ML-r²SCAN+rVV10 gives a neutral vacancy on the Cd sublattice (V(Cd)) in CdSb2Se4 (space group C2/m) (under cadmium-rich conditions) an E_f of 2.25 eV.
ML-r²SCAN+rVV10 predicts that a neutral S vacancy in Cs2Al2Si3S10 (space group Fdd2) (S-rich) has an E_f of 2.26 eV.
ML-r²SCAN predicts that a neutral Au vacancy in V2Pd9Au (space group P4/mmm) (Au-rich) has an E_f of 1.35 eV.
ML-r²SCAN gives a neutral Ca vacancy in CaRh2Al2 (space group P63mc) (Ca-rich) an E_f of 3.19 eV.
ML-r²SCAN predicts that a neutral vacancy on the Nb sublattice (V(Nb)) in CN6NbZr11 (space group P-4m2) (under niobium-rich conditions) has an E_f of 1.75 eV.
ML-r²SCAN predicts that a neutral vacancy on the Ag sublattice (V(Ag)) in Ag3Cu (space group Pm-3m) (under silver-rich conditions) has an E_f of 0.75 eV.
ML-r²SCAN gives a neutral vacancy on the B sublattice (V(B)) in Al2B3Ba (space group Cmcm) (under boron-rich conditions) an E_f of 2.11 eV.
ML-r²SCAN gives a neutral vacancy on the Y sublattice (V(Y)) in orthorhombic perovskite InO3Y (under yttrium-rich conditions) an E_f of 13.24 eV.
ML-r²SCAN gives a neutral vacancy on the Te sublattice (v(Te)) in O8TeV2 (space group Cm) (under tellurium-rich conditions) an E_f of 8.54 eV.
ML-r²SCAN gives a neutral Pa vacancy in Ac2PaNpN6 (space group P21/c) (Pa-rich) an E_f of 10.21 eV.
ML-r²SCAN gives a neutral vacancy on the S sublattice (V(S)) in CaHf3S4 (space group Cmmm) (under sulfur-rich conditions) an E_f of 3.90 eV.
ML-r²SCAN+rVV10 gives a neutral vacancy on the Mg sublattice (V(Mg)) in In2Mg2Te5 (space group C2) (under magnesium-rich conditions) an E_f of 3.62 eV.
ML-r²SCAN predicts that a neutral vacancy on the H sublattice (V(H)) in C13H15NOS2 (space group P21/c) (under hydrogen-rich conditions) has an E_f of 1.70 eV.
ML-r²SCAN gives a neutral vacancy on the Se sublattice (V(Se)) in Ga2Li3ScSe6 (space group I-4) (under selenium-rich conditions) an E_f of 3.10 eV.
ML-r²SCAN+rVV10 predicts that a neutral Sb vacancy in Mn2CrSbS6 (space group C2/c) (Sb-rich) has an E_f of 2.05 eV.
ML-r²SCAN predicts that a neutral N vacancy in Na6Hf2ZrSc3N9 (space group P-1) (N-rich) has an E_f of 3.62 eV.